Machine-learning estimates, not calculations

Formula	Space group	System	Functional	Remark	Result
h-BN	-	complex formed by carbon at an interstitial site and phosphorus at the nitrogen position	ML-HSE06	-	binding energy of the complex for n-type limit, E$_{F}$ = E$_{c}$ (isolated defects minus complex) 1.46 eV
zinc-blende AsGa	F$\bar{4}$3m	complex formed by tellurium at the arsenic position and beryllium at the gallium position	estimated HSE06	-	binding energy of the complex for n-type limit, E$_{F}$ = E$_{c}$ (isolated defects minus complex) 0.48 eV
cubic diamond (C)	-	complex formed by chromium at an interstitial site and the carbon self-interstitial	ML-predicted HSE06	-	binding energy of the complex for $\mathrm{C_{i}}^{0}$ + $\mathrm{Cr_{i}}^{0}$ -> ($\mathrm{C_{i}}$-$\mathrm{Cr_{i}}$)$^{0}$ (isolated defects minus complex) 5.87 eV
zinc-blende SZn	-	complex formed by a sulfur vacancy defect and carbon at the zinc position	ML-predicted HSE06	-	binding energy of the complex for neutral defects (isolated defects minus complex) 1.52 eV
diamond-cubic Si	Fd$\bar{3}$m	interstitial vanadium diffusion, charge state -1	ML-estimated r²SCAN	-	migration barrier 1.55 eV
2H-Se$_{2}$W	-	complex formed by sulfur at the selenium position and cadmium at the tungsten position	estimated HSE06	shallow levels aren't counted	triple acceptor level (-3/-2) above E$_{v}$ 1.34 eV
monoclinic ordered Hf$_{0.5}$Zr$_{0.5}$O$_{2}$	Pc	complex formed by silicon at the hafnium position and arsenic at the zirconium position, atomically ordered alloy	estimated HSE06	-	binding energy of the complex for $\mathrm{As_{Zr}}^{-1}$ + $\mathrm{Si_{Hf}}^{0}$ -> ($\mathrm{As_{Zr}}$-$\mathrm{Si_{Hf}}$)$^{-1}$ (isolated defects minus complex) 0.56 eV
monoclinic GaInO$_{4}$Zn	P2/m	complex formed by tungsten at the indium position and iron at the zinc position, atomically ordered alloy	estimated HSE06	shallow levels aren't counted	double donor level (+1/+2) above E$_{v}$ 2.65 eV
low quartz (O$_{2}$Si)	-	complex formed by zinc at the silicon position and carbon at the oxygen position	surrogate HSE06	shallow levels aren't counted	transition level (-4/-3) below E$_{c}$ 0.93 eV
monoclinic HfO$_{2}$	P2$_{1}$/c	complex formed by iodine at the oxygen position and carbon at the hafnium position	ML-estimated HSE06	shallow levels aren't counted	transition level (+5/+7) above E$_{v}$ 0.24 eV
wurtzite GaN	P6$_{3}$mc	complex formed by copper at an interstitial site and fluorine at the nitrogen position	ML-estimated HSE06	-	binding energy of the complex for $\mathrm{F_{N}}^{0}$ + $\mathrm{Cu_{i}}^{-1}$ -> ($\mathrm{F_{N}}$-$\mathrm{Cu_{i}}$)$^{-1}$ (isolated defects minus complex) 1.23 eV
4H-CSi	P6$_{3}$mc	complex formed by a silicon vacancy defect and bismuth at the carbon position	ML-predicted HSE06	-	binding energy of the complex for p-type limit, E$_{F}$ = E$_{v}$ (isolated defects minus complex) 4.5 eV
monoclinic ZrO2	P21/c	Ti on Zr's site next to interstitial Cr	ML-predicted HSE06	shallow levels aren't counted	transition level (+3/+4) above E$_{v}$ 0.22 eV
α-Al2O3	R-3c	interstitial C next to interstitial F	ML-predicted HSE06	-	binding energy of the complex for $\mathrm{C_{i}}^{+1}$ + $\mathrm{F_{i}}^{-1}$ -> ($\mathrm{C_{i}}$-$\mathrm{F_{i}}$)$^{0}$ (isolated defects minus complex) 1.28 eV
wurtzite OZn	-	complex formed by chlorine at an interstitial site and an oxygen vacancy defect	surrogate HSE06	-	binding energy of the complex for $\mathrm{v_{O}}^{+2}$ + $\mathrm{Cl_{i}}^{+1}$ -> ($\mathrm{v_{O}}$-$\mathrm{Cl_{i}}$)$^{+3}$ (isolated defects minus complex) -0.63 eV
zinc-blende GaSb	F$\bar{4}$3m	$\mathrm{v_{Ga}}$-mediated $\mathrm{W_{Ga}}$ diffusion, charge state 0	surrogate HSE06	-	migration barrier 2.08 eV